At the ML-r2SCAN+rVV10 level, WPt₂Ce₂Rb₄Se₁₀ in P2/m, No. 10 shows an E_f of -1.24 eV per atom.